A fitted model's guesses for materials that may not exist.

We ran ML-r²SCAN on Al4Rh5Ga (space group P4/mmm, no. 123) and found that its ρ × λ (best axis) is 19 ×10⁻¹⁶ Ω m².
When RhFe2LaSi2 (space group Imma, no. 74) is calculated with ML-r²SCAN, the ρ × λ (best axis) is 29 ×10⁻¹⁶ Ω m².
We ran ML-r²SCAN on MoSr3Te5 (space group R3m, no. 160) and found that its ρ × λ (best axis) is 91 ×10⁻¹⁶ Ω m².
We ran ML-r²SCAN on Sn5Cu10Zn3Ba (space group C2/m, no. 12) and found that its ρ × λ (best axis) is 15 ×10⁻¹⁶ Ω m².
When Zr3TaCu3Sn (space group P1) is calculated with ML-r²SCAN, the ρ × λ (best axis) is 17 ×10⁻¹⁶ Ω m².
We ran ML-r²SCAN on Sn2IrNi (space group P21/m, no. 11) and found that its ρ × λ (best axis) is 10 ×10⁻¹⁶ Ω m².
We ran ML-r²SCAN+rVV10 on Bi2Sc4SbSe (space group P2/m, no. 10) and found that its ρ × λ (best axis) is 24 ×10⁻¹⁶ Ω m².
When Ca8Ir2Rh (space group C2) is calculated with ML-r²SCAN, the ρ × λ (best axis) is 27 ×10⁻¹⁶ Ω m².